# Values estimated by a neural network for materials that may not exist

At the ML-r2SCAN+rVV10 level, a-In–Ge–Te (22 at.% In, 36 at.% Ge and 42 at.% Te) (remark: a learned potential made the glass) shows a formation energy of -0.05 eV/atom.
According to ML-r²SCAN, amorphous Ni79Co14B7 (remark: a learned potential made the glass) has a formation energy of 0.09 eV/atom.
At the ML-r2SCAN+rVV10 level, a-Ge–As–Sb–Te (6 at.% Ge, 63 at.% As, 7 at.% Sb and 24 at.% Te) (remark: a learned potential made the glass) shows a formation energy of 0.11 eV/atom.
At the ML-r2SCAN+rVV10 level, a-Ge–Si–Te (24 at.% Ge, 63 at.% Si and 13 at.% Te) (remark: a learned potential made the glass) shows a formation energy of 0.17 eV/atom.
According to ML-r2SCAN+rVV10, a-HfZrLaO$_x$ (Hf:Zr:La = 44:32:24) (remark: a learned potential made the glass) has a formation energy of -3.74 eV/atom.
At the ML-r2SCAN+rVV10 level, a-InAlSnO$_x$ (In:Al:Sn = 56:23:21) (remark: a learned potential made the glass) shows a formation energy of -2.09 eV/atom.
At the ML-r2SCAN+rVV10 level, a-InGaHfO$_x$ (In:Ga:Hf = 65:27:8) (remark: a learned potential made the glass) shows a formation energy of -2.02 eV/atom.
According to ML-r2SCAN+rVV10, amorphous Sb76Al24 oxynitride with 22% N (remark: a learned potential made the glass) has a formation energy of -1.60 eV/atom.